Surrogate-model predictions

According to ML-r²SCAN+rVV10, Pm-3m LuPd(110) on Fm-3m ThO2(111) (remark: this method failed a lab check: work of separation) has a W_sep of 1.5 J/m^2.

According to ML-r²SCAN+rVV10, orthorhombic TiSi(001)/orthorhombic CaSO₄(001) (remark: this method failed a lab check: work of separation) has a W_sep of 0.5 J/m^2.

According to ML-r²SCAN+rVV10, P6/mmm VB2(10-12) on I41/amd MoB(001) has a W_sep of 5 J/m^2.

According to ML-r²SCAN+rVV10, hexagonal La₁₀Si₈O₃(101̄0)/B2 YAg(100) has a W_sep of 1.9 J/m^2.